A fitted model's guesses for real and hypothetical materials (not first-principles results).

In0.25Ga0.75Sb/In0.125Ga0.875As0.3125Sb0.6875 on GaSb(001)
functional: ML-HSE06+SOC
remark: this method failed a lab check
valence band offset ΔE_v (positive if lower in In0.125Ga0.875As0.3125Sb0.6875): 0.15 eV